Surrogate-model predictions

Compound, Theory, Remark, Result
Cr2AlC(0001)/CaBr2(110) junction, surrogate r2SCAN+rVV10, this method failed a lab check: work of separation, work of separation per unit area 0.63 J/m^2
CrSb(0001)/Mo2B(101) junction, surrogate r2SCAN+rVV10, -, work of separation per unit area 3.56 J/m^2
Pm-3m LaCd(110) on R-3m MoB2(01-12), surrogate r2SCAN+rVV10, -, work of separation per unit area 2.74 J/m^2
Pm-3m TmAu(110) on Fm-3m SrSe(100), surrogate r2SCAN+rVV10, this method failed a lab check: work of separation, work of separation per unit area 0.85 J/m^2
Ir(100)/Sb2S3(101) junction, surrogate r2SCAN+rVV10, this method failed a lab check: work of separation, work of separation per unit area 3.12 J/m^2
Ca2Sn(100)/BeO(10-10) junction, surrogate r2SCAN+rVV10, -, work of separation per unit area 0.91 J/m^2
Fe3Al(100)/CuFeO2(01-12) junction, surrogate r2SCAN+rVV10, this method failed a lab check: work of separation, work of separation per unit area 2.03 J/m^2
I4/mcm Zr2Si(211) on Pm-3m TbHg(110), surrogate r2SCAN+rVV10, -, work of separation per unit area 2.5 J/m^2
Ba(110) on a LaPO4(001) substrate, surrogate r2SCAN+rVV10, this method failed a lab check: a work of adhesion's change between two substrates, interface separation energy 0.84 J/m^2
NdPt2(110)/RbBr(110) junction, surrogate r2SCAN+rVV10, this method failed a lab check: work of separation, work of separation per unit area 0.61 J/m^2
P63/mmc Er(0001) on Fm-3m Rb2O(100), surrogate r2SCAN+rVV10, this method failed a lab check: work of separation, work of separation per unit area 0.31 J/m^2
C2/m AlNbO4(110) on Fm-3m RbI(110), surrogate r2SCAN+rVV10, -, work of separation per unit area 0.58 J/m^2
LaCu2(10-11)/MgAl2O4(110) junction, surrogate r2SCAN+rVV10, this method failed a lab check: work of separation, work of separation per unit area 1.35 J/m^2
c-BN(110)/KO(010) junction, surrogate r2SCAN+rVV10, -, work of separation per unit area 0.52 J/m^2
NiSi(001)/Th(100) junction, surrogate r2SCAN+rVV10, -, work of separation per unit area 3.22 J/m^2
ZrS(001)/HfSe3(101) junction, surrogate r2SCAN+rVV10, this method failed a lab check: work of separation, work of separation per unit area 0.47 J/m^2